Surrogate-model predictions

2H-MoS<sub>2</sub>, Y–Li complex (Y<sub>Mo</sub>–Li<sub>Mo</sub>); surrogate HSE (remark: shallow levels aren't counted); transition level ε(2−/3−) measured from the VBM: 1.04 eV
β-Ga<sub>2</sub>O<sub>3</sub>, Zr–Zr complex (Zr<sub>Ga</sub>–Zr<sub>Ga</sub>); surrogate HSE; binding energy of the complex for E<sub>F</sub> = E<sub>v</sub> + E<sub>g</sub>/2 (energy released on pairing): -0.31 eV
zinc-blende GaSb in F-43m, Re on Ga's site next to Sn on Ga's site; surrogate HSE; binding energy of the complex for (Re<sub>Ga</sub>-Sn<sub>Ga</sub>)<sup>0</sup> from Re<sub>Ga</sub><sup>-</sup> + Sn<sub>Ga</sub><sup>+</sup> (energy released on pairing): 0.25 eV
orthorhombic HfO<sub>2</sub> in Pca2<sub>1</sub>, Co<sub>i</sub> migration, polar orthorhombic, q=+2; ML-r²SCAN; migration barrier: 2.46 eV
cuprite Cu<sub>2</sub>O, Ta–Sr complex (Ta<sub>Cu</sub>–Sr<sub>Cu</sub>); ML-predicted HSE; binding energy of the complex for neutral defects (energy released on pairing): 0.65 eV
c-In<sub>2</sub>O<sub>3</sub>, W–As complex (W<sub>In</sub>–As<sub>O</sub>); surrogate HSE; binding energy of the complex for neutral defects (energy released on pairing): 2.58 eV
4H-SiC, N–Ga complex (N<sub>i</sub>–Ga<sub>C</sub>); estimated HSE; binding energy of the complex for (Ga<sub>C</sub>-N<sub>i</sub>)<sup>2-</sup> from Ga<sub>C</sub><sup>-</sup> + N<sub>i</sub><sup>-</sup> (energy released on pairing): -0.52 eV
tetragonal ZrO<sub>2</sub> in P4<sub>2</sub>/nmc, O-vacancy-assisted migration of O-site N, tetragonal, q=-1; ML-r²SCAN; migration barrier: 2.28 eV